None of the values below was calculated or measured; each is a machine-learned estimate of what the named method would yield. Some random noise has been added.

Estimated interfacial work of separation (both surfaces relaxed, impurity retained by the one that binds it more strongly) for Fe2P-type Pd2Si(10-11) covered first with Al at a dose of 9.4e14 cm^-2 and then with Cu(111) (remark: not checked against measurements) (ML-r²SCAN): 2.6 J/m2.
At the ML-HSE06 level, the interstitial detachment energy (cost of moving the added interstitial far from the cluster, all species neutral) for a vacancy with three Se on neighbouring lattice sites in Ge with an extra vanadium atom between lattice sites attached is about 1.86 eV.
Checked the ML-HSE06 Eb (neutral pair from neutral constituents, > 0 is attractive) for Br on Si's site next to Ni on Ge's site in zinc-blende SiGe (F-43m, an ordered alloy) and got about 1.83 eV.
Entry for rock salt-type TiN(001) covered first with 4.1 atoms/nm² of F and then with Mg(0001) (remark: not checked against measurements): ML-r²SCAN relaxed adhesion energy (work per area to split the interface, minimized over which surface keeps the impurity) = about 0.6 J/m2.
Evaluating the relaxed separation work (lower of the values for leaving the impurity on the film or on the substrate) for fluorite-type CoSi2(111) coated with Bi(0001), with Ti at an areal density of 4.9 nm^-2 at the boundary (remark: not checked against measurements) with ML-r²SCAN gives about 1.4 J/m2.
Property: impurity-modified work of separation; system: an interface holding Si at a dose of 7.3e14 cm^-2 between W(110) and Co2Si-type Ni2Si(210) (remark: not checked against measurements); ML-r²SCAN value: about 3.0 J/m2.
For the Rh(001)-on-TiO2(110) (rutile type) interface carrying an amount of B equivalent to 0.45 ML (remark: this method failed a lab check: a work of adhesion's change between two substrates), the impurity-modified work of separation at the ML-r2SCAN+rVV10 level of theory is 1.4 J/m2.
For a vacancy of O next to Sn on Zr's site in monoclinic ZrO2 (P21/c), ML-HSE06 gives the complex binding energy (neutral pair from neutral constituents, positive if bound) as 0.6 eV.
The ML-r²SCAN data give the work of separation (relaxed, with the impurity staying on whichever surface gives the lower energy) for Mo-terminated CuAl2-type Mo2B(001) coated with TiN(001), with N impurities at 3.3e14 cm⁻² at the boundary (remark: not checked against measurements) as about 0.9 J/m2.
ML-r²SCAN predicts the segregation energy for P substituting for Ge at the Al/Ge(100) interface (remark: an idealized interface) to be about -1.35 eV.
When the Te_Si substitutional defect at the interface that SiGe(100) forms with Ni2Si (Co2Si type) (remark: an idealized interface) is treated with ML-r²SCAN, the best-site segregation energy is about -2.11 eV.
For a system consisting of CuAu(101) on monoclinic tungsten trioxide-type WO3(001) with C at 4.6 atoms per nm² trapped beneath the film (remark: this method failed a lab check: a work of adhesion's change between two substrates), the ML-r2SCAN+rVV10 relaxed separation work is 0.48 J/m2.
The entry for a substitutional Te impurity at the O site paired with Pd in an interstitial position in zircon-type HfSiO4 records the ML-HSE06 binding energy (positive if they attract) (between neutral defects) as about 1.42 eV.
When a monovacancy with one Te and two In substituted in its first shell in diamond-cubic Ge is treated with ML-HSE06, the vacancy-dopant cluster binding energy (amount by which the neutral cluster lies below all its isolated neutral parts) is about 4.50 eV.
System: a Sb_{N}-Pdᵢ pair in wurtzite GaN (P6₃mc); functional: ML-HSE06; E_bind for neutral pair from neutral constituents (isolated defects minus complex): 1.84 eV.
For a system consisting of a single Ag interstitial at the boundary between Si(100) and a film of Hf5Ge3 (remark: an idealized interface), the ML-r²SCAN interfacial segregation energy (energy at the preferred interface site, taking the semiconductor interior as zero) is -2.3 eV.
ML-HSE06 puts the attachment energy (one extra neutral interstitial joining a neutral cluster, positive if bound) for a complex of one vacancy and one Te on adjoining lattice sites in diamond cubic Si (Fd-3m) with the Nb_i defect attached at 3.1 eV.
For the interstitial-to-cluster binding energy of the vacancy-dopant cluster Te4V in diamond-cubic Ge (Fd-3m) after capturing the Cr_i defect (remark: all defects neutral), ML-HSE06 yields 0.9 eV.
